Sr3Al2O6 (Cm)
functional: ML-DFT-r2SCAN
average LO phonon energy: 52 meV

SnMgAc2O6 (P21/c)
functional: ML-DFT-r2SCAN
average LO phonon energy: 60 meV